Source of all values: a machine-learned model estimating the named method's output, not calculations or measurements. Some random noise has been added.

With the ML-predicted r2SCAN functional, the solute segregation energy (energy with the dopant at its preferred interface site less that with it in the semiconductor) for YS on Si(111) with an interstitial Zr atom at the interface (remark: an idealized interface) works out to -2.7 eV.
For a system consisting of an interface between Be (hcp) and Ge(110) containing Se occupying one Ge site (remark: an idealized interface), the ML-predicted r2SCAN interfacial dopant segregation energy is -2.2 eV.
What does ML-predicted r2SCAN give for the energy of segregation (dopant at the optimal interface site minus dopant in the semiconductor) of NiB on Ge(110) with the S_Ge substitutional defect at the interface (remark: an idealized interface)? -2.2 eV.
We consider the C_i defect at the Si(110) face beneath a layer of LaIr2 (remark: an idealized interface), for which the ML-predicted r2SCAN segregation energy (negative when the best interface site is more stable than a site inside the semiconductor) is about -2.75 eV.
